Values estimated by a neural network for possibly hypothetical materials:

Hg2BeTe3 (Cmc21); ML-r²SCAN+rVV10 and r²SCAN; strongest infrared line wavenumber: 437 cm-1
ErMgPO (P4/nmm); ML-DFT-r2SCAN; strongest infrared line wavenumber: 346 cm-1
Ba₂Sr₂As₂O (I4/mmm); ML-r²SCAN+rVV10 and r²SCAN; strongest infrared line wavenumber: 275 cm-1
Cs₂PdGa₂ (P4̄m2); ML-r²SCAN+rVV10 and r²SCAN; strongest infrared line wavenumber: 165 cm-1
calcium disulphide (I4/mcm); ML-r²SCAN+rVV10 and r²SCAN; strongest infrared line wavenumber: 218 cm-1
Y3ScO6 (R-3); ML-DFT-r2SCAN; strongest infrared line wavenumber: 353 cm-1
MnRe₃O₄F₆ (Fm3̄m); ML-DFT-r2SCAN; strongest infrared line wavenumber: 674 cm-1
KGaTe₂O₈ (Pnma); ML-r²SCAN+U and HSE06; strongest infrared line wavenumber: 607 cm-1
InGaSe₃ (Ama2); ML-r²SCAN+rVV10 and r²SCAN; strongest infrared line wavenumber: 200 cm-1
Cu2(OH)3F (P21/m); ML-r²SCAN+rVV10 and HSE06; strongest infrared line wavenumber: 3404 cm-1
K2NaInSb2 (Ibam); ML-r²SCAN+rVV10 and r²SCAN; strongest infrared line wavenumber: 146 cm-1
Si2Ni3GeO9 (R-3); ML-DFT-r2SCAN; strongest infrared line wavenumber: 803 cm-1
La₂Zn₂O₅ (C2/c); ML-PBEsol+U; strongest infrared line wavenumber: 250 cm-1
LiP₃S₅ (C2/m); ML-DFT-r2SCAN; strongest infrared line wavenumber: 447 cm-1
ordered Ba₀.₅Ca₀.₅F₂ (I4₁/amd); ML-DFT-r2SCAN; strongest infrared line wavenumber: 217 cm-1
Cs2PdP2 (Cmcm); ML-r²SCAN+rVV10 and r²SCAN; strongest infrared line wavenumber: 372 cm-1